# Neural-network predictions for known or invented materials (not calculations)

Task: estimate the ML-r2SCAN+rVV10 result for glassy (SiO₂)₀.₆₄₉(B₂O₃)₀.₁₈₉(Al₂O₃)₀.₁₆₂ (remark: a learned potential made the glass).
Answer: density 2.2 g/cm³

Q: What does ML-DFT-r2SCAN give for La3Hf7Rh2N6 (P6/mmm)?
A: The estimated band gap is 0.0 eV.